Machine-learning estimates (not first-principles results):

ML-r²SCAN+U and HSE06 predicts that BaVSi$_2$O$_6$ [R$\bar{3}$] has a linear birefringence of 0.029.